Machine-learning estimates, not calculations

Crystal, Symmetry, Case, Method, Remark, Result
diamond, -, substitutional Be on the C site with the Be-on-C substitution as its nearest neighbour, estimated HSE06, -, equilibrium binding energy at the conduction band's bottom -4.55 eV
bixbyite In2O3, -, N on O's site next to Na on In's site, ML-estimated HSE06, -, binding energy with pair and constituents neutral 3.53 eV
β-Si3N4, -, P at a N site next to Ta replacing a Si atom, ML-estimated HSE06, -, binding energy (positive if they attract) (P_N(0) + Ta_Si(-1) → P_N–Ta_Si(-1)) 0.9 eV
hexagonal La2O3, -, single W atom replacing La and a single Hf atom replacing La on neighbouring sites, ML-estimated HSE06, -, binding energy (positive if they attract) (Hf_La(-1) + W_La(-3) → Hf_La–W_La(-4)) 0.56 eV
InGaZnO4, P2/m, "Ga_Zn-Mn_Zn complex, an ordered alloy", ML-estimated HSE06, -, binding energy (positive if they attract) (Fermi level at the valence band's top) -0.75 eV
monoclinic HfO2, -, complex of the V_O defect and Cu at a site normally held by Hf at nearest-neighbour separation, ML-predicted HSE06, -, binding energy for E_F pinned at the host's own trapped hole's level 0.79 eV
monoclinic ZrO2, -, Ca on Zr's site next to Hf on Zr's site, estimated HSE06, -, E_B (neutral) 0.02 eV
silicon, -, Pt on Si's site next to interstitial Cl, ML-predicted HSE06, shallow levels aren't counted, transition level for +1/0 relative to the VBM 0.58 eV